La₂AgGaS₅ (Cmc2₁)
functional: ML-r²SCAN
largest harvesting figure: 1.31 GPa

FrAl₂SbTe₂ (P4̄m2)
functional: ML-r²SCAN and HSE06
largest harvesting figure: 0.08 GPa

Tl2S5 (Cc)
functional: ML-r²SCAN+rVV10 and r²SCAN
largest harvesting figure: 2.92 GPa

ordered Cd₁.₅Hg₁.₅Au₂S₆ (P1)
functional: ML-r²SCAN
largest harvesting figure: 1.44 GPa

FeCrAsO₆ (P4₂nm)
functional: ML-r²SCAN+U and HSE06
largest harvesting figure: 1.23 GPa

TeSe₃ (P3₁21)
functional: ML-r²SCAN
largest harvesting figure: 7.44 GPa

GeC (P3m1)
functional: ML-r²SCAN
largest harvesting figure: 0.08 GPa

KBrO₃ (R3m)
functional: ML-r²SCAN
largest harvesting figure: 1.26 GPa

CsTlBr₄ (P2₁2₁2₁)
functional: ML-r²SCAN+rVV10 and r²SCAN
largest harvesting figure: 0.03 GPa

Sc₂RuPtSb₂ (I4̄2d)
functional: ML-r²SCAN
largest harvesting figure: 0.67 GPa

NiNb2O6 (P321)
functional: ML-r²SCAN+U and HSE06
largest harvesting figure: 2.28 GPa

Co(CO₃)(O₂) (P1)
functional: ML-r²SCAN+U+rVV10 and HSE06
largest harvesting figure: 3.83 GPa

Ga₂S₅ (Cc)
functional: ML-r²SCAN+rVV10 and r²SCAN
largest harvesting figure: 4.36 GPa

ordered W₀.₇₅Mo₀.₂₅S₂ (P6̄m2)
functional: ML-r²SCAN+rVV10 and r²SCAN
largest harvesting figure: 0.01 GPa

Ca4Al3CrSiBO14 (P1)
functional: ML-r²SCAN+U and HSE06
largest harvesting figure: 5.61 GPa

Ca3Ga3VSi2O14 (P321)
functional: ML-r²SCAN
largest harvesting figure: 6.67 GPa

Sr₂ZnAs₂ (P6̄m2)
functional: ML-r²SCAN+rVV10 and r²SCAN
largest harvesting figure: 5.09 GPa

AgAl₄O₆F (C2)
functional: ML-r²SCAN
largest harvesting figure: 0.79 GPa

Na₂BeGeSe₄ (I4̄)
functional: ML-r²SCAN
largest harvesting figure: 9.83 GPa

Sr₂CaP₄ (Fdd2)
functional: ML-r²SCAN+rVV10 and r²SCAN
largest harvesting figure: 0.18 GPa

K3Y2ScS6 (C2)
functional: ML-r²SCAN+rVV10 and r²SCAN
largest harvesting figure: 0.12 GPa

NaCa₄(BO₃)₃ (Ama2)
functional: ML-r²SCAN
largest harvesting figure: 7.40 GPa

GeRuTe (Pmn2₁)
functional: ML-r²SCAN
largest harvesting figure: 0.70 GPa

NaCaZn₂(BO₃)₂F (Cc)
functional: ML-r²SCAN
largest harvesting figure: 7.72 GPa